1. Sn2TeO6 (P42/mnm): ML-r2SCAN+U and HSE06 electronic polarizability volume 16 Å³ per formula unit